Within ML-r²SCAN, an amorphous SiO₂/HfO₂ gate stack with 75% Sc–25% Ce oxide dipole layer (remark: a learned potential made the glass; this method failed a lab check; the HfO2 is largely crystalline) is found to have a threshold shift of -0.304 V.

Within ML-r²SCAN, Co₂Hf₆Ir [Immm] is found to have a plasma frequency of 1.90 eV.

a 1T'-MoTe₂ (001) contact to LaTaO₄ (100) was studied in ML-r2SCAN+rVV10 with HSE06 band edges (remark: this method failed a lab check), where its electron barrier equals 2.90 eV.

Ge₂Mn₄S₃₇Ti₂₅ [R3] was studied in ML-r²SCAN, where its bulk modulus equals 79 GPa.

the BaSi–a-Al₂O₃ interface was studied in ML-r²SCAN (remark: a learned potential made the glass; this method failed a lab check), where its effective work function equals 3.26 eV.

Within ML-HSE06, a P monovacancy (VP) in Cs₂GdNaP₂ [Ibam] (remark: further charges may be stable) is found to have a transition level above valence band (0/-1) of 2.16 eV.

Within ML-r²SCAN, As₄CaMg₃Sc₄Te₁₂ [C2/m] (temperature: 300) is found to have a mean lattice thermal conductivity with one isotope of each element at 300 K by the Boltzmann equation in r2SCAN of 1.01 W/(m K).

BrCdCl₂FK₂ [Immm] was studied in ML-r2SCAN+rVV10, where its electron effective mass equals 0.48 m_e.

amorphous (Nb₂O₅)₀.₄₇₁(BaO)₀.₅₂₉ was studied in ML-r2SCAN+rVV10 (remark: a learned potential made the glass), where its formation energy equals -3.07 eV/atom.

The (001) surface of BaFeCoGe2 [I-4m2] was studied in ML-r²SCAN, where its surface energy equals 0.80 J/m2.

Within ML-r²SCAN, Ag₂Ba₈Ru [C2/m] is found to have a resistivity at 300 K of 113 μΩ cm.

B₃Mn₄ [C2/c] was studied in ML-r²SCAN (remark: without LO-TO splitting), where its highest zone-center phonon equals 746 cm-1.

a V₂AlC (0001) contact to Ba₅Nb₄O₁₅ (0001) was studied in ML-r2SCAN+rVV10 with HSE06 band edges (remark: this method failed a lab check), where its electron barrier equals 0.39 eV.

Within ML-r²SCAN, the (111) face of CoRhZr₂ [Fm-3m] is found to have a surface energy of 2.01 J/m2.

Within an ML model of the study of adsorption in HSE06+D4 (starting from r2SCAN's structures), the (010) face of CuO₈Si₂Yb₂ [Cm] is found to have an adsorption energy of OH by HSE06+D4 of 1.09 eV.

Ba replacing Hg (BaHg) in AgBHg₂S₄ [Pmn2₁] (in the growth limit that most favours this defect) was studied in ML-r2SCAN with HSE06 band edges (remark: further charges may be stable), where its formation energy with Fermi level in mid gap equals 1.14 eV.

amorphous (SiO₂)₀.₆₆₇(Li₂O)₀.₂₄₇(Y₂O₃)₀.₀₈₇ was studied in ML-r²SCAN (remark: a learned potential made the glass), where its static dielectric constant equals 7.37.

Within ML-r2SCAN with HSE06 band edges, Ga replacing C (GaC) in C₁₃H₉N₅O₅Zn [C2/c] (remark: further charges may be stable) is found to have a transition level above valence band (0/-1) of 2.34 eV.

Within ML-r2SCAN with HSE06 band edges, ScPt₃ deposited on AlGaN₂ (0001) (remark: this method failed a lab check) is found to have an electron barrier of 2.32 eV.

Within ML-r²SCAN, SiSrZr [P4/nmm] (remark: without LO-TO splitting) is found to have a highest zone-center phonon of 298 cm-1.

Sr₃WO₆ (tristrontium tungstate) [C2/m] was studied in ML-r²SCAN, where its electron effective mass equals 1.00 m_e.

Within ML-DD-RSH-CAM, Al on Zn's site in CaZn3O4 [Cm] (remark: further charges may be stable) is found to have a transition level above valence band (+1/0) of 4.44 eV.

Within ML-r2SCAN+rVV10 with HSE06 band edges, GaS monolayer on a Cu (110) electrode (remark: this method failed a lab check) is found to have an electron barrier of 0.51 eV.

The (0001) face of Co₅MgTi₄ [R-3m] was studied in ML-r²SCAN, where its work function equals 3.77 eV.